# A fitted model's guesses for possibly hypothetical materials (not simulated directly)

ML-r2SCAN+U run on K3RbSb2O5 [Cm, No. 8] finished: modulus of rigidity = 14.0 GPa
ML-r2SCAN run on Ni9B10Ir5Pt6 [P2] finished: modulus of rigidity = 76 GPa